non-crystalline La–Si–Ta–O (29.4 at.% La, 5.3 at.% Si, 3 at.% Ta and 62.3 at.% O) by ML-r2SCAN (remark: a learned potential made the glass) → predicted energy gap including band tails 4.04 eV
ScAuPtGa [F-43m], neutral Sc vacancy, Sc-rich by ML-r2SCAN → defect formation enthalpy ΔHf 2.39 eV
monolayer MoSSe (Se side down) on AuAl2(111) by ML-r2SCAN+rVV10 → rigid work of separation 0.58 J/m^2
PtF4(010) [Fdd2]/GaP(110) [F-43m] by ML-r2SCAN+rVV10 with HSE06 band edges → valence band offset (film relative to the substrate) -1.53 eV
amorphous W87Al8Ti5 oxide by ML-r2SCAN with HSE06's shift (remark: a learned potential made the glass; this method failed a lab check) → predicted optical band gap Eg from the Tauc plot 4.02 eV
Co(110) [Fm-3m]/GaSe(0001) [P63/mmc] stack by ML-r2SCAN+rVV10 with HSE06 band edges (remark: this method failed a lab check) → electron injection barrier 0.51 eV
non-crystalline Ta–W–O (27.92 at.% Ta, 0.57 at.% W and 71.51 at.% O) by ML-r2SCAN+rVV10 (remark: a learned potential made the glass) → Young's modulus of elasticity 90 GPa
non-crystalline Ge–Si–B–O (18.4 at.% Ge, 11.2 at.% Si, 4.4 at.% B and 65.9 at.% O) by ML-r2SCAN+rVV10 (remark: a learned potential made the glass) → Young's modulus of elasticity 47.4 GPa
Sc2(SeO3)2(SeO4) [P21/c], Cl on O's site by ML-HSE06 (remark: further charges may be stable) → (+1/0) charge transition level above the VBM 2.71 eV
Ag5ZnAl6 [C2/m], (110) surface plane by ML-r2SCAN → WF 4.31 eV
Pm-3m ScPd3(111) on Pca21 HfO2(100) by ML-r2SCAN+rVV10 (remark: this method failed a lab check) → work of separation per unit area 1.93 J/m^2
crystalline Nb3HfN4 on amorphous ZrO2 by ML-r2SCAN (remark: a learned potential made the glass) → unrelaxed work of adhesion 2.34 J/m^2
YMoO4 [P-1] by ML-r2SCAN → high-frequency dielectric constant ε∞ 5.15
Ru(10-10) [P63/mmc]/Ag2SO4(001) [Fddd] stack by ML-r2SCAN+rVV10 with HSE06 band edges (remark: this method failed a lab check) → electron injection barrier 1.31 eV
non-crystalline SeS (atomic ratio Se:S = 87:13) by ML-r2SCAN+rVV10 (remark: a learned potential made the glass) → Young's modulus of elasticity 11.1 GPa
non-crystalline Zr–La–O (26.7 at.% Zr, 8 at.% La and 65.3 at.% O) by ML-r2SCAN+rVV10 (remark: a learned potential made the glass) → Young's modulus of elasticity 122 GPa
BaxPb1−xTiO3 (x = 0.5)–LaGaxSc1−xO3 (x = 0.5) heterointerface, (001) orientation, at the in-plane lattice constant of Sr0.5Ca0.5HfO3 by an ML model of a dielectric-dependent hybrid + spin-orbit coupling (remark: this method failed a lab check) → conduction band offset (second layer relative to the first layer) 3.11 eV
KTlAg3RhF8 [P21/c], (011) surface plane, from the bulk band edges by ML-r2SCAN → valence band maximum below the vacuum level 5.35 eV
AlO (aluminum monoxide) [Pnnm], (010) surface plane by ML-r2SCAN+rVV10 → valence band maximum below the vacuum level 6.09 eV
non-crystalline Si–Sr–Al–O (19 at.% Si, 12.4 at.% Sr, 7.4 at.% Al and 61.3 at.% O) by ML-r2SCAN (remark: a learned potential made the glass) → predicted energy gap including band tails 4.34 eV
Ca2LaAgAsBr5 [P-3m1], neutral missing Br atom, Br-rich growth conditions by ML-r2SCAN+rVV10 → defect formation enthalpy ΔHf 3.99 eV
BeMoWN4 [C2/c], temperature: 300 by ML-r2SCAN → isotopically pure average lattice thermal conductivity at 300 K (r2SCAN, BTE) 50 W m⁻¹ K⁻¹
Mn [P4132], dilute Ga solute by ML-r2SCAN → impurity solution energy relative to its pure element -0.62 eV
Cu3B7O13Br [F-43c] by ML-r2SCAN+U → effective mass of electrons 19.4 m0
Cs4Al6Ag4Se2S11 [P1], T/K = 300 by ML-r2SCAN → lattice thermal conductivity without isotope scattering 0.40 W m⁻¹ K⁻¹
crystalline Pd3Ir/amorphous ZrO2 interface by ML-r2SCAN (remark: a learned potential made the glass; this method failed a lab check) → effective metal work function 4.99 eV
ZnAl2SnN4 [I-42m], (102) surface by ML-r2SCAN → valence band maximum below the vacuum level 5.30 eV
Sn in Cu at 800 K by ML-r2SCAN → grain-boundary segregation free energy ΔG_seg -0.60 eV
Th5Si3 [P63/mcm] by ML-r2SCAN → bulk elastic modulus 83 GPa
Pb4RuTi3Se12 [I4mm], Pb vacancy migration, ion charge: 2, path: the easiest by ML-r2SCAN on a learned potential's paths → barrier height for migration 1.57 eV
Y4Hg7Te3Se3 [Pmm2] by ML-r2SCAN → bulk elastic modulus 36.6 GPa
Sc8Hf2N9 [P-1], (1-10) surface plane by ML-RPBE → E_ads(N) from RPBE -0.20 eV